# ML estimates for possibly hypothetical materials (not first-principles results)

ML-r2SCAN+D3 gives amorphous Si21Te79 (remark: a learned potential made the glass) an energy of formation (E_form) of 0.1 eV atom⁻¹. ML-r2SCAN+D3 gives a-Sb₉Ga₁₇S₇₄ (remark: a learned potential made the glass) an energy of formation (E_form) of -0.2 eV atom⁻¹. ML-DFT (r2SCAN) gives a-Si₀.₃₁Sr₀.₃₁Ta₀.₃₁Ti₀.₀₇O₁.₄₈₃N₀.₂₄₁ (remark: a learned potential made the glass) an energy of formation (E_form) of -2.8 eV atom⁻¹. ML-r2SCAN+D3 predicts that a-Si₁₉As₈Sb₈Te₅₉S₆ (remark: a learned potential made the glass) has an energy of formation (E_form) of 0.0 eV atom⁻¹. ML-r2SCAN+D3 predicts that amorphous Ge37Si16Se47 (remark: a learned potential made the glass) has an energy of formation (E_form) of -0.1 eV atom⁻¹. ML-r2SCAN+D3 predicts that a-Ga₄Ge₉S₈₇ (remark: a learned potential made the glass) has an energy of formation (E_form) of -0.1 eV atom⁻¹. ML-DFT (r2SCAN) predicts that amorphous 37La₂O₃-54.8SiO₂-8.2TiO₂ (mol%) (remark: a learned potential made the glass) has an energy of formation (E_form) of -3.4 eV atom⁻¹. ML-r2SCAN+D3 predicts that a-Ge₂₅S₆Te₃₆Se₃₃ (remark: a learned potential made the glass) has an energy of formation (E_form) of -0.1 eV atom⁻¹. ML-DFT (r2SCAN) predicts that a-Al₀.₅₉La₀.₄₁O₁.₃₉N₀.₀₇₃ (remark: a learned potential made the glass) has an energy of formation (E_form) of -3.2 eV atom⁻¹. ML-DFT (r2SCAN) predicts that amorphous 96Ga₂O₃-4La₂O₃ (mol%) (remark: a learned potential made the glass) has an energy of formation (E_form) of -2.3 eV atom⁻¹. ML-DFT (r2SCAN) gives amorphous S86Sc14 oxide (remark: a learned potential made the glass) an energy of formation (E_form) of -2.2 eV atom⁻¹. ML-DFT (r2SCAN) gives amorphous As46La34Mg20 oxide (remark: a learned potential made the glass) an energy of formation (E_form) of -2.8 eV atom⁻¹.